Estimates for ideal, clean interfaces

At the ML-r²SCAN+rVV10 level, molybdenum disilicide (001) grown on ZrPtGe(001) shows a work of separation of 3.34 J/m².
According to ML-r²SCAN+rVV10, lanthanum vanadate (010) grown on calcium magnesium nitride (10-11) has a work of separation of 1.03 J/m².
According to ML-r²SCAN+rVV10, lanthanum(001) deposited on zirconia(101) (tetragonal zirconia structure) (remark: this method failed a lab check: a work of adhesion's change between two substrates) has a work of separation of 1.42 J/m².
At the ML-r²SCAN+rVV10 level, I41/amd YSi2(001) on P-6m2 WC(10-11) shows a work of separation of 3.65 J/m².
At the ML-r²SCAN+rVV10 level, Pm-3m HoRh(110) on Fm-3m Pt(100) shows a work of separation of 4.6 J/m².
According to ML-r²SCAN+rVV10, NaInSe2(10-14) grown on barium stannate (100) has a work of separation of 1.28 J/m².
At the ML-r²SCAN+rVV10 level, aluminum arsenide (110) grown on LiC(101) shows a work of separation of 0.33 J/m².
At the ML-r²SCAN+rVV10 level, P-3m1 Nd2O3(0001) on R-3m NiCl2(0001) shows a work of separation of 0.33 J/m².
At the ML-r²SCAN+rVV10 level, molybdenum disilicide (001) grown on nickel subsulfide (10-11) shows a work of separation of 2.09 J/m².
At the ML-r²SCAN+rVV10 level, digallium pentatelluride (101) grown on potassium peroxide (010) shows a work of separation of 0.46 J/m².
According to ML-r²SCAN+rVV10, titanium hydride (101) grown on iridium trifluoride (01-12) (remark: this method failed a lab check: work of separation) has a work of separation of 2.26 J/m².
According to ML-r²SCAN+rVV10, tantalum diarsenide (20-1) grown on RuAl2(111) (remark: this method failed a lab check: work of separation) has a work of separation of 2.03 J/m².
At the ML-r²SCAN+rVV10 level, dicobalt silicide (100) grown on Mo3Ge(100) shows a work of separation of 5.54 J/m².
According to ML-r²SCAN+rVV10, tetrapalladium sulfide (110) grown on TiW(100) [bcc (100)] has a work of separation of 4.91 J/m².
At the ML-r²SCAN+rVV10 level, magnesium silicide (110) grown on Sr2GeSe4(100) shows a work of separation of 0.69 J/m².
At the ML-r²SCAN+rVV10 level, P63/mmc Tc(10-11) on P4/mmm TaRu(110) shows a work of separation of 5.46 J/m².
According to ML-r²SCAN+rVV10, P6/mmm YGa2(0001) on Fm-3m Au(110) has a work of separation of 3.21 J/m².
At the ML-r²SCAN+rVV10 level, CuZn(110) deposited on vanadium pentoxide (001) (shcherbinaite structure) (remark: this method failed a lab check: a work of adhesion's change between two substrates) shows a work of separation of 1.12 J/m².
At the ML-r²SCAN+rVV10 level, Cu2HgSiTe4(001) grown on InGaSb2(112) [zincblende (110)] shows a work of separation of 0.39 J/m².
At the ML-r²SCAN+rVV10 level, platinum manganese (110) grown on TiAlN2(110) [rock salt (100)] shows a work of separation of 2.04 J/m².
At the ML-r²SCAN+rVV10 level, P42/mnm MgF2(100) on Pnma Ca2Si(100) shows a work of separation of 0.64 J/m².
According to ML-r²SCAN+rVV10, Y4C5(100) grown on MnIr(110) has a work of separation of 2.42 J/m².
At the ML-r²SCAN+rVV10 level, vanadium aluminum carbide (0001) grown on potassium phosphide (10-10) (remark: this method failed a lab check: work of separation) shows a work of separation of 0.75 J/m².
According to ML-r²SCAN+rVV10, Im-3m Li(110) on Fm-3m LaTe(100) has a work of separation of 0.73 J/m².